Estimates from a network trained on simulations (not simulated directly)

Task: estimate the ML-r²SCAN result for amorphous B44Te43Bi13 oxide (remark: a learned potential made the glass).
Answer: static dielectric constant 14.5

Task: estimate the ML-r²SCAN result for Gd₂Pd₂In (P4/mbm, tetragonal).
Answer: shear modulus 33.5 GPa